Values estimated by a neural network (not simulated directly):

an ML model of a dielectric-dependent hybrid with spin–orbit coupling run on SrSnO₃/Sr₀.₅Pb₀.₅TiO₃ heterojunction, (001) orientation, at the in-plane lattice constant of AgSbO₃ (remark: this method failed a lab check) finished: valence band step from Sr₀.₅Pb₀.₅TiO₃ to SrSnO₃ = -1.83 eV
ML-RPBE run on InLaAs₂ in P-4m2, (112) face finished: ΔE_ads(CO) at the RPBE level = -0.36 eV
ML-r2SCAN with HSE06's shift run on melt-quenched amorphous Se₄₈Ge₃₂Ga₁₇Ag₃ (remark: a learned potential made the glass; this method failed a lab check) finished: predicted Tauc-plot optical bandgap = 0.83 eV
ML-r2SCAN with HSE06's shift run on melt-quenched amorphous Se₆₁Te₃₁Ge₈ (remark: a learned potential made the glass; this method failed a lab check) finished: predicted Tauc-plot optical bandgap = 0.97 eV
ML-DFT-r2SCAN run on beta-Gd₂B₄O₉ finished: shear modulus μ = 92 GPa
ML-r2SCAN+rVV10 with HSE06 band edges run on ordered InAs₀.₅P₀.₅ in P-4m2, phosphorus-site oxygen (O_P), under the most favorable growth conditions for the defect (remark: further charges may be stable) finished: energy of defect formation with the Fermi level at the gap centre = 1.53 eV
ML-DFT-r2SCAN run on (B,W)O_x-inserted amorphous SiO₂/HfO₂ (inserted cations: 50% B, 50% W) (remark: a learned potential made the glass; this method failed a lab check; the HfO2 is largely crystalline) finished: ΔV_T = -0.211 V
ML-DFT-r2SCAN run on ordered BeSe₀.₇₅S₀.₂₅ in R3m finished: mean κ_lat at room temperature with no phonon–isotope scattering (r2SCAN phonon BTE) = 89 W m-1 K-1